Learned estimates of DFT results for real and hypothetical materials (not calculations).

potassium dysprosium telluride (KDyTe₂) [R3̄m] by ML-r2SCAN+rVV10 -> shear-wave speed c_s 1.95 km/s
zirconium cobalt oxide (ZrCo₂O₆) [P3̄1m] by ML-hybrid DFT (HSE06) -> net magnetization 0.022 μB per atom